Predictions of a model fitted to DFT (not simulated directly).

| formula | symmetry | method | remark | result |
|---|---|---|---|---|
| AgNbO3/CaTiO3 on KTa0.75Sb0.25O3(001) | - | an ML model of a dielectric-dependent hybrid + spin-orbit coupling | this method failed a lab check | Ec(CaTiO3) - Ec(AgNbO3) 0.75 eV |
| Ca4Sn3Ge | Pmm2 | ML-r²SCAN | - | G-modulus 27.1 GPa |